Machine-learning estimates, not calculations

{"compound": "V-terminated V3Si(001) (A15 type)–Au(001) interface", "method": "ML-estimated r2SCAN+rVV10", "remark": "this method has passed no lab check, and failed one on pairs that react", "work of separation [J/m²]": 3.57}
{"compound": "PdSb2(110) [Pa-3]/Ir2Si(010) [Pnma] stack", "method": "ML-estimated r2SCAN+rVV10", "work of separation [J/m²]": 2.68}
{"compound": "Ti(0001) [P63/mmc]/Ti4O5(100) [I4/m] stack", "method": "ML-estimated r2SCAN+rVV10", "work of separation [J/m²]": 3.61}
{"compound": "Ag2BaGeS4(110) [I-42m]/AlF3(0001) [R-3c] stack", "method": "ML-estimated r2SCAN+rVV10", "work of separation [J/m²]": 0.76}
{"compound": "Ce(111) on OsB2(110) (ruthenium diboride structure)", "method": "ML-estimated r2SCAN+rVV10", "remark": "this method has passed no lab check, and failed one on pairs that react", "work of separation [J/m²]": 3.73}
{"compound": "MoB(001) [I41/amd]/ScGe2(021) [Cmcm] stack", "method": "ML-estimated r2SCAN+rVV10", "work of separation [J/m²]": 2.66}
{"compound": "WC(11-20) [P-6m2]/Er2O2Se(01-11) [P-3m1] stack", "method": "ML-estimated r2SCAN+rVV10", "remark": "this method failed a lab check: work of separation", "work of separation [J/m²]": 1.61}
{"compound": "Er(10-10) [P63/mmc]/TiTe2(0001) [P-3m1] stack", "method": "ML-estimated r2SCAN+rVV10", "work of separation [J/m²]": 1.95}
{"compound": "TaN(10-10) [P-6m2]/Zn2V2O7(110) [C2/m] stack", "method": "ML-estimated r2SCAN+rVV10", "remark": "this method failed a lab check: work of separation", "work of separation [J/m²]": 0.82}
{"compound": "Fd-3m ZrMo2(110) on P63/mmc Ti3AlC2(0001)", "method": "ML-estimated r2SCAN+rVV10", "work of separation [J/m²]": 4.02}
{"compound": "C(0001) [P63/mmc]/Cd(10-11) [P63/mmc] stack", "method": "ML-estimated r2SCAN+rVV10", "work of separation [J/m²]": 0.3}
{"compound": "RuSe2(100) [Pa-3]/LaSeF(10-10) [P63/mmc] stack", "method": "ML-estimated r2SCAN+rVV10", "work of separation [J/m²]": 0.71}
{"compound": "LiGaO2(010) (β-NaFeO2 type)–Sn(100) interface", "method": "ML-estimated r2SCAN+rVV10", "remark": "this method failed a lab check: a work of adhesion's change between two substrates", "work of separation [J/m²]": 0.86}
{"compound": "LaMg3(111) [Fm-3m]/YB12(111) [Fm-3m] stack", "method": "ML-estimated r2SCAN+rVV10", "work of separation [J/m²]": 3.96}
{"compound": "Fd-3m NdPt2(110) on R-3c Ni3C(10-14)", "method": "ML-estimated r2SCAN+rVV10", "work of separation [J/m²]": 3.57}
{"compound": "Li(110) [Im-3m]/ZnSe(110) [F-43m] stack", "method": "ML-estimated r2SCAN+rVV10", "remark": "this method failed a lab check: work of separation", "work of separation [J/m²]": 1.21}
{"compound": "ZnO(0001)B [P63mc]/K3P(10-10) [P63/mmc] stack", "method": "ML-estimated r2SCAN+rVV10", "work of separation [J/m²]": 1.51}
{"compound": "MnPd(101) [P4/mmm]/TiAl3(112) [I4/mmm] stack", "method": "ML-estimated r2SCAN+rVV10", "work of separation [J/m²]": 3.22}
{"compound": "Bi2Ir2O7(110) [Fd-3m]/Bi2Ru2O7(110) [Fd-3m] stack", "method": "ML-estimated r2SCAN+rVV10", "work of separation [J/m²]": 3.08}
{"compound": "P42/ncm AuI(001) on R-3m CuGaO2(01-12)", "method": "ML-estimated r2SCAN+rVV10", "work of separation [J/m²]": 0.34}
{"compound": "V3Ge(111) [Pm-3n]/ZnWO4(110) [P2/c] stack", "method": "ML-estimated r2SCAN+rVV10", "remark": "this method failed a lab check: work of separation", "work of separation [J/m²]": 3.15}
{"compound": "Ti-terminated Ti5Si3(10−11) (Mn5Si3 type)–Re(0001) interface", "method": "ML-estimated r2SCAN+rVV10", "remark": "this method has passed no lab check, and failed one on pairs that react", "work of separation [J/m²]": 4.4}
{"compound": "C(110) [Fd-3m]/Lu2Ti2O7(110) [Fd-3m] stack", "method": "ML-estimated r2SCAN+rVV10", "work of separation [J/m²]": 1.44}
{"compound": "P63/mmc Be(10-11) on Pmna PdP2O6(210)", "method": "ML-estimated r2SCAN+rVV10", "remark": "this method failed a lab check: work of separation", "work of separation [J/m²]": 2.26}
{"compound": "Sc-terminated ScB2(11−21) (aluminium diboride type)–Cd(0001) interface", "method": "ML-estimated r2SCAN+rVV10", "remark": "this method has passed no lab check, and failed one on pairs that react", "work of separation [J/m²]": 1.55}
{"compound": "BN(110) [F-43m]/CaIn2P2(0001) [P63/mmc] stack", "method": "ML-estimated r2SCAN+rVV10", "work of separation [J/m²]": 1.01}
{"compound": "WN(10-10) [P-6m2]/ScTe(10-10) [P63/mmc] stack", "method": "ML-estimated r2SCAN+rVV10", "work of separation [J/m²]": 0.46}
{"compound": "GeO2(101) (rutile structure)–AgMg(110) interface", "method": "ML-estimated r2SCAN+rVV10", "remark": "this method failed a lab check: a work of adhesion's change between two substrates", "work of separation [J/m²]": 2.67}
{"compound": "Fm-3m Co2FeAl(110) on R-3m CaCN2(11-20)", "method": "ML-estimated r2SCAN+rVV10", "remark": "this method failed a lab check: work of separation", "work of separation [J/m²]": 0.82}
{"compound": "YB2(10-10) [P6/mmm]/YGa2(10-11) [P6/mmm] stack", "method": "ML-estimated r2SCAN+rVV10", "work of separation [J/m²]": 3.47}
{"compound": "R-3c LaCuO3(01-12) on I4/mmm TiGa3(001)", "method": "ML-estimated r2SCAN+rVV10", "work of separation [J/m²]": 6.76}
{"compound": "Fe2B(001) [I4/mcm]/Bi2Ru2O7(100) [Fd-3m] stack", "method": "ML-estimated r2SCAN+rVV10", "work of separation [J/m²]": 2.37}